ML-HSE06 gives the point defect Ge_As in orthorhombic SiAs2 [Pbam] (remark: further charges may be stable) a (-1/0) defect level above the top of the valence band of 0.49 eV.
ML-r2SCAN+rVV10 with HSE06 band edges gives Au on Te's site in CuAuGaAlTe4 [I-4] (remark: further charges may be stable) a (-1/0) defect level above the top of the valence band of 0.40 eV.
ML-HSE06 predicts that N on O's site in AgZnAsO4 [P21/c] (remark: further charges may be stable) has a (-1/0) defect level above the top of the valence band of 1.65 eV.
ML-r2SCAN with HSE06 band edges gives the point defect Fe_Mg in rhombohedral CdMgSeO [R3m] (remark: further charges may be stable) a (-1/0) defect level above the top of the valence band of 1.93 eV.
ML-HSE06 predicts that Nb on Bi's site in SrBiO2Br [Cmcm] (remark: further charges may be stable) has a (-1/0) defect level above the top of the valence band of 3.91 eV.
ML-r2SCAN with HSE06 band edges gives the point defect F_Se in rhombohedral SeS3 [R-3c] (remark: further charges may be stable) a (-1/0) defect level above the top of the valence band of 0.68 eV.
ML-r2SCAN with HSE06 band edges gives the point defect V_O in monoclinic Lu2Sr3O6 [C2/m] (remark: further charges may be stable) a (-1/0) defect level above the top of the valence band of 5.02 eV.
ML-HSE06 predicts that the point defect Mg_In in monoclinic ordered NaInTe0.5Se1.5 [C2] (remark: further charges may be stable) has a (-1/0) defect level above the top of the valence band of 0.43 eV.
ML-r2SCAN with HSE06 band edges gives the point defect Ho_Au in orthorhombic PdCuAuS3 [P212121] (remark: further charges may be stable; 4f levels left out) a (-1/0) defect level above the top of the valence band of 1.05 eV.
ML-r2SCAN with HSE06 band edges predicts that In on Ga's site in GaAl3O6 [P-1] (remark: further charges may be stable) has a (-1/0) defect level above the top of the valence band of 5.75 eV.
ML-r2SCAN with HSE06 band edges predicts that Zr vacancy in ZrGeO4 [P2/c] (remark: further charges may be stable) has a (-1/0) defect level above the top of the valence band of 1.73 eV.
ML-HSE06 predicts that the point defect Ge_P in triclinic PtSi3P2 [P1] (remark: further charges may be stable) has a (-1/0) defect level above the top of the valence band of 0.00 eV.
ML-r2SCAN+rVV10 with HSE06 band edges predicts that the point defect K_Ba in monoclinic Bi2BaO4 [C2/m] (remark: further charges may be stable) has a (-1/0) defect level above the top of the valence band of 0.81 eV.
ML-DD-RSH-CAM predicts that the point defect Cs_Te in orthorhombic Cd3Cs2Te4 [Ibam] (remark: further charges may be stable) has a (-1/0) defect level above the top of the valence band of 2.15 eV.
ML-DD-RSH-CAM gives Al on Zr's site in Zr2SeS3 [C2/m] (remark: further charges may be stable) a (-1/0) defect level above the top of the valence band of 0.20 eV.
ML-r2SCAN+rVV10 with HSE06 band edges predicts that the point defect Ag_Zn in monoclinic AgInZn5Te4S3 [Pm] (remark: further charges may be stable) has a (-1/0) defect level above the top of the valence band of 0.06 eV.